trigonal PdAlGe (space group P3₂12)
functional: ML-r2SCAN meta-GGA
least unscreened plasma energy over polarisations: 3.7 eV

rhombohedral Hf₂BiP (space group R3m)
functional: ML-r2SCAN meta-GGA
least unscreened plasma energy over polarisations: 1.4 eV

Pd2CuTi8 (space group C2/m)
functional: ML-r2SCAN meta-GGA
least unscreened plasma energy over polarisations: 1.7 eV

orthorhombic Ba₂Pt₂In (space group Immm)
functional: ML-r2SCAN meta-GGA
least unscreened plasma energy over polarisations: 2.3 eV

orthorhombic YbPtSi (space group Pnma)
functional: ML-r2SCAN meta-GGA
least unscreened plasma energy over polarisations: 2.4 eV

hexagonal Tb₃Hf₂Ti₄Ge₉C₂ (space group P6₃/mmc)
functional: ML-r2SCAN meta-GGA
least unscreened plasma energy over polarisations: 1.9 eV

orthorhombic Hf₃Nb₃Sn₅Pt₆ (space group Pnna)
functional: ML-r2SCAN meta-GGA
least unscreened plasma energy over polarisations: 1.0 eV

tetragonal Ca₂NiRuSi₂ (space group P4̄m2)
functional: ML-r2SCAN meta-GGA
least unscreened plasma energy over polarisations: 3.2 eV